Estimates for ideal, clean interfaces

formula; functional; remark; result
P6₃/mmc SrCuAs (101̄0)/Pbcn Rh₂S₃ (100) junction; ML-predicted r2SCAN+rVV10; -; interface separation energy 1.4 J/m^2
Cmcm YGe(001) on P63/mmc SrIn2P2(0001); ML-predicted r2SCAN+rVV10; this method failed a lab check: work of separation; interface separation energy 1.6 J/m^2
CuAu (101) on top of brookite-structured TiO₂ (110); ML-predicted r2SCAN+rVV10; this method failed a lab check: a work of adhesion's change between two substrates; work of interfacial separation per unit area 0.7 J/m^2
Ba (110) on top of Sn-terminated Ti₂SnC (0001); ML-predicted r2SCAN+rVV10; this method has passed no lab check, and failed one on pairs that react; work of interfacial separation per unit area 2.1 J/m^2
Ir(001) on Al2SiO5(001) (andalusite structure); ML-predicted r2SCAN+rVV10; this method failed a lab check: a work of adhesion's change between two substrates; work of interfacial separation per unit area 1.3 J/m^2
Fm3̄m Ir (110)/Fm3̄m TbAs (100) junction; ML-predicted r2SCAN+rVV10; -; interface separation energy 3.2 J/m^2
Al (001) on top of tetragonal zirconia-structured HfO₂ (001); ML-predicted r2SCAN+rVV10; this method failed a lab check: a work of adhesion's change between two substrates; work of interfacial separation per unit area 1.1 J/m^2
La (111) on top of polar orthorhombic hafnia-structured ZrO₂ (100); ML-predicted r2SCAN+rVV10; this method failed a lab check: a work of adhesion's change between two substrates; work of interfacial separation per unit area 1.8 J/m^2
P6222 TaGe2(10-11) on P-6m2 WC(10-10); ML-predicted r2SCAN+rVV10; -; interface separation energy 2.9 J/m^2
Fd3̄m MgCu₂ (100)/P3̄m1 ZrTe₂ (0001) junction; ML-predicted r2SCAN+rVV10; -; interface separation energy 1.1 J/m^2
Fm3̄m Ag (111)/I4₁md NbAs (101) junction; ML-predicted r2SCAN+rVV10; -; interface separation energy 1.9 J/m^2
P4/mmm TiAl(110) on P63/mmc Cd(0001); ML-predicted r2SCAN+rVV10; -; interface separation energy 1.8 J/m^2
Pm3̄m HoHg (110)/Pn3̄m SiC₂N₄ (110) junction; ML-predicted r2SCAN+rVV10; this method failed a lab check: work of separation; interface separation energy 1.4 J/m^2
P63/mmc ZrNi3(10-11) on P63/mmc Os(0001); ML-predicted r2SCAN+rVV10; -; interface separation energy 4.9 J/m^2
P6/mmm LaCu₂ (0001)/Pm3̄m FeNi₃ (111) junction; ML-predicted r2SCAN+rVV10; -; interface separation energy 3.5 J/m^2
Fm3̄m PtIn₂ (111)/C2/c ZrMo₂O₈ (201̄) junction; ML-predicted r2SCAN+rVV10; this method failed a lab check: work of separation; interface separation energy 0.7 J/m^2
P2₁2₁2 Pd₇Se₄ (010)/Amm2 BaTiO₃ (100) junction; ML-predicted r2SCAN+rVV10; this method failed a lab check: work of separation; interface separation energy 1.1 J/m^2
P4/mbm Nb₃Si₂ (110)/P6₃/m Nb₃Se₄ (101̄0) junction; ML-predicted r2SCAN+rVV10; -; interface separation energy 2.1 J/m^2
R3̄ La₄Ti₃O₁₂ (101̄4)/Fm3̄m BaO (100) junction; ML-predicted r2SCAN+rVV10; -; interface separation energy 0.8 J/m^2
Pnma LaScO3(100) on P-4m2 InGaP2(112) [zincblende (110)]; ML-predicted r2SCAN+rVV10; -; interface separation energy 1.4 J/m^2
RuAl(110) on WO3(001) (monoclinic tungsten trioxide structure); ML-predicted r2SCAN+rVV10; this method failed a lab check: a work of adhesion's change between two substrates; work of interfacial separation per unit area 1.1 J/m^2
Fm3̄m ThN (100)/P3̄m1 SrZn₂As₂ (101̄1) junction; ML-predicted r2SCAN+rVV10; this method failed a lab check: work of separation; interface separation energy 1 J/m^2
P6/mmm NbB₂ (101̄1)/P2₁ Te₂O₅ (101̄) junction; ML-predicted r2SCAN+rVV10; this method failed a lab check: work of separation; interface separation energy 3 J/m^2
I4/mmm In(110) on P21/c Pt5Se4(001); ML-predicted r2SCAN+rVV10; -; interface separation energy 1.4 J/m^2
Au (001) on top of WSi₂ (101); ML-predicted r2SCAN+rVV10; this method has passed no lab check, and failed one on pairs that react; work of interfacial separation per unit area 2.8 J/m^2
I4₁md NbP (001)/Fm3̄m Ag (100) junction; ML-predicted r2SCAN+rVV10; -; interface separation energy 2.9 J/m^2
Rh(111) on Sr-ended SrZrO3(101) (orthorhombic perovskite structure); ML-predicted r2SCAN+rVV10; this method failed a lab check: a work of adhesion's change between two substrates; work of interfacial separation per unit area 1.2 J/m^2
P6₃/mmc Zr₂InN (0001)/P4₂/mnm IrO₂ (101) junction; ML-predicted r2SCAN+rVV10; -; interface separation energy 6.3 J/m^2
Cmcm TiSi2(010) on Pnma Sb2S3(100); ML-predicted r2SCAN+rVV10; this method failed a lab check: work of separation; interface separation energy 1.6 J/m^2
Pm-3m VIr3(110) on P-3m1 Ag2F(10-10); ML-predicted r2SCAN+rVV10; -; interface separation energy 2.5 J/m^2
I4₁/amd ZrSiO₄ (100)/R3̄m RbDyO₂ (0001) junction; ML-predicted r2SCAN+rVV10; -; interface separation energy 0.4 J/m^2
Fddd TiGe₂ (111)/Cmcm CaTi₂O₄ (010) junction; ML-predicted r2SCAN+rVV10; -; interface separation energy 1.6 J/m^2